Surrogate-model predictions for known or invented materials (not calculations):

- a-TaSrOx (Ta:Sr = 70:30): ML-r2SCAN with HSE06's shift (remark: a learned potential made the glass; this method failed a lab check) estimated optical band gap (Tauc) 4.89 eV